Neural-network predictions for possibly hypothetical materials (not first-principles results)

Q: What does an ML model of a learned potential give for amorphous Ga11Si6Te61S22?
A: The density is 4.79 g/cm³.

Task: estimate the ML-DFT-r2SCAN result for a dilute solid solution of sulfur in Al (#229).
Answer: heat of solution from its element 0.80 eV

Q: What does ML-r2SCAN+rVV10 give for amorphous In$_{0.33}$Ge$_{0.31}$P$_{0.26}$Te$_{0.1}$ (remark: a learned potential made the glass)?
A: The density is 5.51 g/cm³.

Q: What does ML-DFT-r2SCAN give for Mn3VSe4 (P-4) (remark: without LO-TO splitting)?
A: The highest zone-center phonon is 268 cm-1.

Task: estimate the ML-GW (G0W0@r2SCAN) result for PdMg$_{2}$SiN$_{4}$ (#31).
Answer: predicted band gap 1.41 eV

Task: estimate the ML-r2SCAN+rVV10 with HSE06 band edges result for Cmcm YGe3(010) on R-3m RbSmS2(10-14) (remark: this method failed a lab check; 4f levels left out).
Answer: electron barrier 0.39 eV

Q: What does ML-DFT-r2SCAN give for amorphous W$_{0.41}$Al$_{0.41}$Sc$_{0.12}$Si$_{0.06}$O$_{2.15}$ (remark: a learned potential made the glass)?
A: The static dielectric constant is 8.8.

Q: What does ML-DFT-r2SCAN give for the (101) surface of Li8Ca5MgGa4N12 (C2/m)?
A: The ionization potential is 3.23 eV.

Task: estimate the ML-DFT-r2SCAN result for amorphous Y$_{0.8}$B$_{0.14}$Ca$_{0.06}$O$_{x}$ (remark: a learned potential made the glass).
Answer: static dielectric constant 16.6

Task: estimate the ML-r2SCAN+U result for Fe$_{2}$Sb$_{5}$O$_{16}$ (#13).
Answer: bulk modulus 170 GPa

Q: What does ML-r2SCAN+rVV10 give for SnY$_{2}$As (#63)?
A: The formation energy is -1.31 eV/atom.

Q: What does ML-HSE06 + spin-orbit coupling give for the In$_{0.25}$Ga$_{0.75}$As$_{0.75}$Sb$_{0.25}$/AlSb heterojunction, pseudomorphic on InP(001) (remark: this method failed a lab check)?
A: The hole barrier from the first layer into the second is -0.15 eV.